Output of a DFT surrogate for real and hypothetical materials

ML-DFT-r2SCAN run on HgSb₂O₆ (I4/m, #87), (001) surface plane, from the bulk band edges finished: ionization energy = 7.7 eV
ML-DFT-HSE06 run on KCaBr₃ (Pnma, #62), (001) surface plane, from the bulk band edges finished: ionization energy = 7.8 eV
ML-DFT-r2SCAN run on BiSbMoO₈ (Fdd2, #43), (111) surface plane, from the bulk band edges finished: ionization energy = 8.2 eV
ML-r2SCAN+rVV10 run on Ba₂Ge₄Te₂Se₂S₅ (P1, #1), (101) surface plane, from the bulk band edges finished: ionization energy = 5.5 eV
ML-DFT-r2SCAN run on C₆H₇Br₂NO (P2₁/c, #14), (010) surface plane, from the bulk band edges finished: ionization energy = 5.8 eV
ML-DFT-r2SCAN run on GaInO₃ (R-3c, #167), (10-11) surface plane, from the bulk band edges finished: ionization energy = 7.5 eV
ML-DFT-HSE06 run on Ni3GeS4 (C2), (22-1) surface, from the bulk band edges finished: ionization energy = 5.9 eV
ML-DFT-HSE06 run on BaSrZnSe₃ (Pnma, #62), (001) surface plane, from the bulk band edges finished: ionization energy = 4.1 eV
ML-DFT-HSE06 run on CaHfN₂ (I4₁/amd, #141), (101) surface plane, from the bulk band edges finished: ionization energy = 3.1 eV
ML-DFT-r2SCAN run on Hg2Fe2OSe2F2 (I4/mmm), (101) surface, from the bulk band edges finished: ionization energy = 4.8 eV
ML-DFT-HSE06 run on RaLa₂PtO₅ (P4/mbm, #127), (100) surface plane, from the bulk band edges finished: ionization energy = 3.0 eV
ML-r2SCAN+rVV10 run on Mg₂Sn₂AsN₃ (C2, #5), (100) surface plane, from the bulk band edges finished: ionization energy = 5.3 eV
ML-r2SCAN+rVV10 run on K₂BaMgSb₂ (Pmc2₁, #26), (100) surface plane, from the bulk band edges finished: ionization energy = 2.4 eV
ML-r2SCAN+U run on MnGe₂O₄ (Fd-3m, #227), (110) surface plane, from the bulk band edges finished: ionization energy = 5.4 eV
ML-DFT-r2SCAN run on Sr₇GeSb₆ (Pbcn, #60), (112) surface plane, from the bulk band edges finished: ionization energy = 3.1 eV
ML-r2SCAN+rVV10 run on C₄₀H₂₆K₂O₈ (C2/c, #15), (11-1) surface plane, from the bulk band edges finished: ionization energy = 5.3 eV
ML-DFT-HSE06 run on Rb2HfCl6 (Fm-3m), (310) surface, from the bulk band edges finished: ionization energy = 8.0 eV
ML-DFT-HSE06 run on Ac₂La₃Y₂AlSe₈O₄ (P2₁, #4), (102) surface plane, from the bulk band edges finished: ionization energy = 5.6 eV
ML-DFT-r2SCAN run on In2AlF9 (P321), (10-10) surface, from the bulk band edges finished: ionization energy = 11.5 eV
ML-DFT-r2SCAN run on K₄Bi₃SbO₁₂ (P-1, #2), (20-3) surface plane, from the bulk band edges finished: ionization energy = 5.8 eV
ML-DFT-HSE06 run on C₁₂H₁₃FO₄ (P2₁, #4), (001) surface plane, from the bulk band edges finished: ionization energy = 6.4 eV
ML-DFT-r2SCAN run on Cu₂Sn₂Te₆Ir₂W (P2₁, #4), (100) surface plane, from the bulk band edges finished: ionization energy = 4.8 eV
ML-DFT-HSE06 run on Al4ZrO8 (C2/m), (20-1) surface, from the bulk band edges finished: ionization energy = 10.1 eV
ML-DFT-r2SCAN run on CsC₂N₅ (C2/c, #15), (112) surface plane, from the bulk band edges finished: ionization energy = 6.8 eV
ML-DFT-HSE06 run on Ag₂SiTe₃ (P2₁/c, #14), (100) surface plane, from the bulk band edges finished: ionization energy = 5.1 eV
ML-DFT-HSE06 run on ThCoBi (F-43m, #216), (331) surface plane, from the bulk band edges finished: ionization energy = 3.9 eV
ML-DFT-HSE06 run on ScVO4 (Cmcm), (001) surface, from the bulk band edges finished: ionization energy = 7.5 eV
ML-DFT-HSE06 run on Na₆H₅F (C2/m, #12), (001) surface plane, from the bulk band edges finished: ionization energy = 4.9 eV
ML-r2SCAN+rVV10 run on CuH₆C₄IN₂ (P-1, #2), (214) surface plane, from the bulk band edges finished: ionization energy = 4.8 eV
ML-r2SCAN+U run on Dy2Sn2O7 (Fd-3m), (100) surface, from the bulk band edges (remark: 4f levels left out) finished: ionization energy = 5.6 eV
ML-DFT-HSE06 run on MgSb(BF₄)₂F₃ (R3, #146), (01-12) surface plane, from the bulk band edges finished: ionization energy = 9.6 eV
ML-DFT-r2SCAN run on Lu₇YO₁₂ (I2₁2₁2₁, #24), (101) surface plane, from the bulk band edges finished: ionization energy = 5.7 eV